Rough figures, taken from calculations and perturbed at random

Crystal	Space group	System	Theory	Remark	Result
ZnO	P63mc	+1 state of the Pt interstitial, wurtzite, unpaired electrons: 1	approximate r2SCAN	-	long-range migration barrier (within the (0 0 1) plane) 0.71 eV
Ti	-	Zr_Ti-V_Ti pair, hcp	approximate r2SCAN	-	migration enthalpy (in all three dimensions) 1.21 eV
BeO	P63mc	vacancy-mediated S_O (V_O partner) with charge +2, wurtzite	approximate r2SCAN	-	migration energy (within the (0 0 1) plane) 2.76 eV
TiO2	I41/amd	Cu migration by the interstitial mechanism, anatase, charge +1	approximate r2SCAN	-	diffusion barrier (in all three dimensions) 0.19 eV
zircon, ZrSiO4	-	Ru in interstitial configuration [+2]	approximate r2SCAN	At the highest saddle the closed shell isn't the lowest electronic state; If the spin changes on the way, to 2 unpaired electrons, the barrier in r2SCAN could be as low as 1.82 eV; If the spin changes on the way, to 2 unpaired electrons, the barrier in HSE06 could be as low as 1.93 eV	long-range migration barrier (along [0 0 1]) 2.45 eV
SiC	-	+4 state of Ge atom at an interstitial site, 3C	approximate HSE06	-	long-range migration barrier (in all three dimensions) 4.16 eV
GaAs	F-43m	Zn interstitial with charge 0, zinc-blende	approximate r2SCAN	-	long-range migration barrier (in all three dimensions) 1.14 eV
Si	Fd-3m	Ca in interstitial configuration with charge +2, diamond-cubic	approximate r2SCAN	-	energy barrier for diffusion (excluding formation) (in all three dimensions) 1.22 eV
β-Ga2O3	-	interstitial Pt atom in charge state +2	approximate HSE06	-	long-range migration barrier (along [0 1 0]) 1.24 eV
SnO	-	interstitially diffusing Co in charge state +1, tetragonal, unpaired electrons: 2	approximate HSE06	-	kinetic barrier to long-range diffusion (within the (0 0 1) plane) 0.47 eV
MgO	-	+2 state of Pt in interstitial configuration, rock-salt	approximate HSE06	-	activation energy for migration (in all three dimensions) 0.58 eV